{"compound": "NbTaTiOx glass (Nb:Ta:Ti = 38:34:28)", "method": "ML-r²SCAN+rVV10", "remark": "a learned potential made the glass", "Young's modulus [GPa]": 86}
{"compound": "amorphous Sb49Ge5S46", "method": "ML-r²SCAN+rVV10", "remark": "a learned potential made the glass", "Young's modulus [GPa]": 23.1}
{"compound": "LaAlSrOx glass (La:Al:Sr = 51:35:14)", "method": "ML-r²SCAN+rVV10", "remark": "a learned potential made the glass", "Young's modulus [GPa]": 81}
{"compound": "Ga–Te–Se glass (18 at.% Ga, 66 at.% Te and 16 at.% Se)", "method": "ML-r²SCAN+rVV10", "remark": "a learned potential made the glass", "Young's modulus [GPa]": 21.6}
{"compound": "Zr-Lu-O-N glass (cation ratio Zr:Lu = 79:21, N/(N+O) = 0.5)", "method": "ML-r²SCAN+rVV10", "remark": "a learned potential made the glass", "Young's modulus [GPa]": 142}
{"compound": "In–Sn–Se glass (12 at.% In, 11 at.% Sn and 77 at.% Se)", "method": "ML-r²SCAN+rVV10", "remark": "a learned potential made the glass", "Young's modulus [GPa]": 20.7}
{"compound": "amorphous Hf69Ta31 oxide", "method": "ML-r²SCAN+rVV10", "remark": "a learned potential made the glass", "Young's modulus [GPa]": 134}
{"compound": "SiBaNbOx glass (Si:Ba:Nb = 55:38:7)", "method": "ML-r²SCAN+rVV10", "remark": "a learned potential made the glass", "Young's modulus [GPa]": 53}